Estimates for ideal, clean interfaces

| Formula | Method | Work of separation [J/m²] |
|---|---|---|
| film of NbN(101̄2) (P6̄m2) on FePt(001) (P4/mmm) | estimated r²SCAN+rVV10 | 4 |
| film of BaBr₂(100) (Pnma) on Na₃OCl(100) (Pm3̄m) | estimated r²SCAN+rVV10 | 0.7 |